rhombohedral CaSnF6 (R-3, No. 148), neutral fluorine-site vacancy, F-rich limit | ML-r²SCAN | Δμ_tot 0.99 Bohr magnetons
BaTa2O6 (P-31m), neutral O vacancy, O-rich | ML-r²SCAN | Δμ_tot -0.01 Bohr magnetons